Values estimated by a neural network:

1. Ca3Sc4Cd4S5O8 [R-3m]: ML-r2SCAN and r2SCAN+rVV10 electronic permittivity 5.22
2. YMnSbO6(0001) slab [No. 149], from the bulk band edges: ML-r2SCAN+U ionization potential 5.48 eV
3. VSn2 on top of In2AsP (001): ML-r2SCAN with HSE06 band edges (remark: this method failed a lab check) electron barrier 0.03 eV
4. GaAsSb (50% Sb)–GaAs heterointerface on a (110) InAs0.0625P0.9375 substrate: ML-HSE06 + spin-orbit coupling (remark: this method failed a lab check) hole barrier from the first layer into the second 0.25 eV
5. Ba2Ti4Al5Sn4B5 [R3]: ML-r2SCAN predicted band gap 0.00 eV
6. Zn4NiSe5 [No. 1], neutral Zn vacancy (VZn), Zn-rich: ML-r2SCAN+rVV10 defect formation energy 2.56 eV
7. LaCoTeO6 [P-31c]: ML-r2SCAN+U shear modulus 63 GPa
8. Cd4Se3SO16 [No. 216]: ML-r2SCAN predicted band gap 2.81 eV
9. YNi4As [No. 216], pair of Ni_As and As_Ni antisite defects, charge: 0: ML-r2SCAN energy to exchange two nearby atoms 0.94 eV
10. CsAg2ScBr6 [No. 146]: ML-r2SCAN+rVV10 hole mass 1.75 m_e
11. Bi4Sb2Pd3Au5 [No. 194]: ML-r2SCAN+rVV10 bulk modulus 104 GPa
12. Hf2Co3Re(10-11) slab [No. 166]: ML-r2SCAN work function 3.41 eV
13. Y6Ga5Fe2Pd6 [No. 8]: ML-r2SCAN energy of formation -0.75 eV per atom
14. IMnCl6 [No. 148]: ML-HSE06 predicted band gap 0.52 eV
15. RbHfF5 [Cmce], Sc on Hf's site: ML-r2SCAN with HSE06 band edges (remark: further charges may be stable) transition level above valence band (0/-1) 2.34 eV
16. YGaPd4Al2 [No. 187]: ML-r2SCAN bulk modulus 127 GPa
17. LiCe2ScO6 [No. 146]: ML-r2SCAN mean electron mass 42 electron masses
18. Rh (001)–Hf-ended SrHfO3 (010) interface: ML-r2SCAN+rVV10 with HSE06 band edges electron barrier 2.93 eV
19. AgLaAl2 [P4/mmm]: ML-r2SCAN energy of formation -0.30 eV per atom
20. cubic CoAl (110)/rhombohedral CuGaO2 (01-12): ML-r2SCAN+rVV10 with HSE06 band edges (remark: this method failed a lab check) electron barrier 0.92 eV
21. GaTa6N4(0 1 0) slab [No. 63]: ML-r2SCAN surface energy 1.96 J/m²
22. Ba2LaAg5S6 [No. 12], Pb atom occupying a Ba lattice site (PbBa), at the defect's most favorable μ limit: ML-r2SCAN with HSE06 band edges (remark: further charges may be stable) formation energy with Fermi level in mid gap 0.17 eV
23. Cs3SmP2S8(1 0 -1) slab [No. 4], from the bulk band edges: ML-r2SCAN+rVV10 (remark: 4f levels left out) ionization potential 4.60 eV
24. Hf2Ir2Ga [No. 127]: ML-r2SCAN plasma frequency 4.33 eV
25. Fe7Se11(0001) slab [No. 156]: ML-r2SCAN+rVV10 surface energy 0.21 J/m²
26. Fd-3m LuIr2(100) on P-31m PbSb2O6(10-12): ML-r2SCAN+rVV10 (remark: this method failed a lab check) work of separation 3.43 J/m²
27. CrAsS3 [No. 62]: ML-r2SCAN+rVV10 hole mass 1.41 m_e
28. trigonal Pr2O2S (01-11)/rhombohedral KTbS2 (0001) interface: ML-r2SCAN+rVV10 (remark: this method failed a lab check) work of separation 0.25 J/m²
29. PdCO3(2 1 1) slab [No. 62], from the bulk band edges: ML-HSE06 ionization potential 7.48 eV
30. Ta6VAl [No. 200], neutral Al vacancy (Vac_Al), Al-rich: ML-r2SCAN defect formation energy 3.99 eV
31. Mn3CuC [No. 221], pair of Mn_Cu and Cu_Mn antisite defects, charge: 0: ML-r2SCAN energy to exchange two nearby atoms 1.21 eV
32. MoSn2(1 0 5) slab [No. 139]: ML-r2SCAN work function 4.30 eV